Estimates for ideal, clean interfaces

compound	method	remark	interface separation energy [J/m2]
P-6m2 ZrTe(10-10) on R-3m KBiS2(10-14)	ML-predicted r²SCAN+rVV10	this method failed a lab check: work of separation	0.3
Ru(10$\bar{1}$1)/MgPdF$_{6}$(01$\bar{1}$2) interface	ML-predicted r²SCAN+rVV10	this method failed a lab check: work of separation	3
Au(111)/AlB$_{2}$(10$\bar{1}$2) interface	ML-predicted r²SCAN+rVV10	-	2.5
R-3m KLaTe2(10-14) on I4/mmm CaO2(001)	ML-predicted r²SCAN+rVV10	-	0.5